Task: estimate the ML model of a dielectric-dependent hybrid + SOC result for the β-Al$_{1.5}$Ga$_{0.5}$O$_3$/β-Al$_{0.75}$In$_{0.25}$GaO$_3$ heterojunction, strained to β-Al$_{0.5}$Ga$_{1.5}$O$_3$ (001) (remark: this method failed a lab check).
Answer: valence band offset E$_v$(β-Al$_{1.5}$Ga$_{0.5}$O$_3$) − E$_v$(β-Al$_{0.75}$In$_{0.25}$GaO$_3$) -0.28 eV

Q: What does ML-r2SCAN+U give for Mn$_2$O$_5$Y$_2$ (space group C2/m, No. 12) (at T = 300 K)?
A: The isotopically pure lattice thermal conductivity is 4.0 W/m-K.

Task: estimate the ML-r2SCAN with HSE06 band edges result for Ni2In on ZnTe(001) (remark: this method failed a lab check).
Answer: electron barrier height 1.19 eV

Task: estimate the ML-HSE06 on a learned potential's paths result for V$_\text{Si}$ migration in AlCLi$_3$O$_7$Si (space group P$\bar{1}$, No. 2) (ion charge: 3, path: the easiest).
Answer: activation energy for migration 2.26 eV

Q: What does an ML model of the study of a defect (r2SCAN, against HSE06's band edges) give for a carbon-on-nitrogen substitution (C$_\text{N}$) in AlInN$_2$ (space group Pna2$_1$, No. 33) (remark: further charges may be stable)?
A: The ΔH$_f$ of the defect at E$_F$ = E$_{VBM}$ + E$_g$/2 in its most favorable growth limit is 3.90 eV.

Q: What does ML-r2SCAN give for BiPd$_6$Tm(113) (space group P4/mmm, No. 123)?
A: The WF is 4.31 eV.

Task: estimate the ML-r2SCAN with HSE06 band edges result for Mg$_2$Au in contact with InAlAs$_2$(001) (remark: this method failed a lab check).
Answer: electron barrier height 0.44 eV

Q: What does ML-HSE06 give for hydrogen at an interstitial site (H$_\text{i}$) in Nb$_2$O$_8$ZnZr (space group P2, No. 3) (remark: further charges may be stable)?
A: The acceptor level (0/-) above E$_v$ is 4.45 eV.

Q: What does an ML model of the study of a defect (r2SCAN, against HSE06's band edges) give for a nitrogen-on-sulfur substitution (N$_\text{S}$) in CdMg$_4$S$_5$ (space group I4/m, No. 87) (remark: further charges may be stable)?
A: The ΔH$_f$ of the defect at E$_F$ = E$_{VBM}$ + E$_g$/2 in its most favorable growth limit is 2.26 eV.

Q: What does ML-HSE06 give for Hg2Nb2O7 (space group P21)?
A: The estimated band gap E$_g$ is 3.16 eV.

Task: estimate the ML-r2SCAN result for Ca5Sb4 (space group R-3).
Answer: average lattice thermal conductivity κ$_L$ at 300 K without isotope scattering (Boltzmann transport equation, r2SCAN) 1.40 W/m-K

Q: What does ML-r2SCAN give for Hf$_3$SnTa$_2$ (space group P6$_3$/mmc, No. 194)?
A: The formation energy from the elements is -0.09 eV per atom.

Task: estimate the ML-r2SCAN with hybrid band edges result for amorphous Al1O1.09N0.27 on monolayer MoS2 (remark: a learned potential made the glass; this method failed a lab check).
Answer: electron injection barrier 2.02 eV

Task: estimate the ML-HSE06 + SOC result for AlAs0.125Sb0.875/Al0.3125Ga0.6875Sb on InAs(001) (remark: this method failed a lab check).
Answer: conduction band offset E$_c$(Al$_{0.3125}$Ga$_{0.6875}$Sb) − E$_c$(AlAs$_{0.125}$Sb$_{0.875}$) -0.10 eV

Q: What does ML-r2SCAN give for Ga$_2$O$_7$RaSb$_2$ (space group R32, No. 155) (remark: without LO-TO splitting)?
A: The highest phonon wavenumber at q = 0 (without LO–TO splitting) is 881 cm⁻¹.

Q: What does ML-r2SCAN+rVV10 give for BeHg$_4$Pb$_2$S$_6$Se (space group P$\bar{1}$, No. 2)?
A: The average lattice thermal conductivity κ$_L$ at 300 K without isotope scattering (Boltzmann transport equation, r2SCAN) is 0.52 W/m-K.